Calculated results with some random noise added

{"formula": "alpha-Al2O3", "case": "Y_Al-V_O complex", "xc": "approximate HSE06", "fixed-charge binding energy for Y_Al(0) + v_O(-1) → Y_Al–v_O(-1) [eV]": 2.13}
{"formula": "HfZrO4", "sg": "Pc", "case": "Ti occupying one Hf site as a nearest neighbour of N on the O sublattice, an ordered alloy", "xc": "approximate HSE06", "equilibrium binding energy at the conduction band's bottom [eV]": -0.89}
{"formula": "silicon", "case": "S_Si substitution beside substitutional Ge on the Si sublattice", "xc": "approximate HSE06", "equilibrium binding energy at mid-gap [eV]": 0.18}
{"formula": "InGaZnO4", "sg": "P2/m", "case": "complex of F at a site normally held by O and substitutional F on the O site at nearest-neighbour separation, an ordered alloy", "xc": "approximate HSE06", "binding energy (Fermi level at mid-gap) [eV]": -0.24}
{"formula": "C", "sg": "Fd-3m", "case": "Mg on C's site next to interstitial H", "xc": "approximate HSE06", "E_B (neutral) [eV]": 3.57}
{"formula": "germanium", "case": "In on Ge's site next to Sb on Ge's site", "xc": "approximate HSE06", "neutral complex dissociation energy [eV]": 1.37}
{"formula": "α-quartz SiO2", "case": "Sn-on-Si substitution adjacent to substitutional N on the O site", "xc": "approximate HSE06", "reaction energy gain for N_O(+1) + Sn_Si(0) → N_O–Sn_Si(+1) [eV]": 0.57}
{"formula": "monoclinic Ga2O3", "case": "Fe_Ga substitutional defect and Be on the Ga sublattice on neighbouring sites", "xc": "approximate HSE06", "defect-pair binding energy for Be_Ga(0) + Fe_Ga(0) → Be_Ga–Fe_Ga(0) [eV]": 0.33}
{"formula": "bixbyite In2O3", "case": "Zn in place of one In atom paired with interstitial H", "xc": "approximate HSE06", "binding energy (Fermi level at the conduction band's bottom) [eV]": 1}
{"formula": "rhombohedral LaAlO3", "case": "missing lanthanum atom beside fluorine replacing an oxygen atom", "xc": "approximate HSE06", "reaction energy gain for F_O(+1) + v_La(-1) → F_O–v_La(0) [eV]": 0.32}
{"formula": "wurtzite GaN", "case": "1NN complex of C at a site normally held by Ga with an empty Ga lattice site", "xc": "approximate HSE06", "binding energy (positive if they attract) (Fermi level at the valence band's top) [eV]": 1.09}
{"formula": "monoclinic ZrO2", "case": "Sc_Zr-Ta_Zr pair", "xc": "approximate HSE06", "association energy for Sc_Zr(-1) + Ta_Zr(+1) → Sc_Zr–Ta_Zr(0) [eV]": 0.63}